According to ML-r2SCAN with HSE06 band edges, Mg vacancy in La2MgO4 (space group Pnma) (in the growth that favours it most) (remark: further charges may be stable) has a formation energy ΔEf with the Fermi level at the center of the bandgap of 1.1 eV.

According to ML-HSE, CaNiTa2N4 (space group Cmcm) has a predicted electronic band gap of 0.0 eV.

At the ML-r2SCAN+rVV10 level, the CaCN2 (01-12)/Na2O (111) interface (remark: this method failed a lab check) shows a work of interfacial separation of 0.5 J m⁻².

According to ML-r2SCAN+rVV10, the YPd3 (111)/YOF (0001) interface (remark: this method failed a lab check) has a work of interfacial separation of 0.7 J m⁻².

According to ML-HSE, Rb2NpPu2S6 (space group C2/m) has a predicted electronic band gap of 1.9 eV.

According to ML-r2SCAN+rVV10, the (001) surface of KLi(NH2)2 (space group Pnma) has a surface energy of 0.3 J m⁻².

At the ML-r²SCAN level, the (0001) surface of V2NiSnO5 (space group P-3c1) shows a work function of 4.3 eV.

At the ML-r²SCAN level, CdHgAsPt4 (space group P4/mmm) shows a shear modulus G of 41 GPa.